These calculated values have been blurred a little, so none is exact.

System: Cl migration by the interstitial mechanism in HfSiO4 (I41/amd, zircon-type, charge -1) (remark: In r2SCAN a form with the displaced host atom further from the guest, or the host further rearranged, lies up to 0.6 eV below the lowest compact form); functional: approximate HSE06; migration barrier height along [0 0 1]: about 0.0 eV.
Entry for GaGeTe on HfSeS (remark: this method failed a lab check: barrier for holes): approximate r2SCAN+rVV10 with HSE06 band edges valence band step from GaGeTe to HfSeS = about -0.53 eV.
The short answer is that the approximate r2SCAN+rVV10 rigid work of separation for the Ir(110)–α-In2Se3 monolayer (tetrahedral In down) interface (remark: the sheet didn't stay whole) is about 3.1 J m-2.
As for the Cu3Au(111)–GaS monolayer interface, the rigid work of separation with approximate r2SCAN+rVV10 comes out at about 0.60 J m-2.
As for Ag migration by the interstitial mechanism in LiTaO3 (R3c, rhombohedral, charge +2, unpaired electrons: 1), the upper-bound migration barrier for 3D percolation with approximate r2SCAN comes out at about 2.1 eV.
The value we adopt for the approximate HSE06 interfacial segregation energy relative to bulk Si0.5Ge0.5 of In incorporated on Ge or Si sites at the boundary between the Si0.5Ge0.5 layer and the underlying Si(001) (1.69 x 10^14 cm^-2) (remark: the alloy is an ordered stand-in) is about 0.10 eV.
In this work, the binding energy (positive means attraction) for neutral pair from neutral constituents for the vacancy–vacancy complex (V_Ge–V_Ge) in zinc-blende SiGe (F-43m, ordered alloy) (remark: v_Ge–v_Ge(0) can rearrange into a lower defect; v_Ge(0) can rearrange into a lower defect) at the approximate HSE06 level is 1.78 eV.
With approximate HSE06, the binding energy (positive means attraction) for neutral pair from neutral constituents for the Y–Zr complex (Y_La–Zr_La) in hexagonal lanthanum sesquioxide (P-3m1) (remark: a level of Zr_La(0) may be missing) is about 0.50 eV.
The approximate HSE06 functional places the E(2-/3-) - E_VBM for the Mg–vacancy complex (Mg_B–V_B) in boron nitride (F-43m) (remark: Mg_B–v_B can rearrange into a lower defect) at about 2.09 eV.
Approximate r2SCAN unrelaxed work of adhesion for crystalline TaAlC2 on a-Al2O3 (remark: a learned potential made the glass): 1.91 J m-2.
Estimated conduction band step from MoSi2N4 to MoS2 for MoS2 on MoSi2N4 (approximate r2SCAN+rVV10 with HSE06 band edges): -0.1 eV.
In this work, the E_CBM - E(2-/3-) for the Ca–vacancy complex (Ca_Hf–V_O) in monoclinic hafnium(IV) oxide (remark: at or just beyond a band edge in HSE06) at the approximate PBE0 level is -0.07 eV.
Question: For the In-on-Si defect in atomic layer 2 (site 3, next to 4 Si atoms) of the Si/amorphous Ti0.33Si0.67 junction, sample 4, what is the change in electron Schottky barrier height in approximate r2SCAN (VASP, relaxed)? Answer: about 0.37 eV.
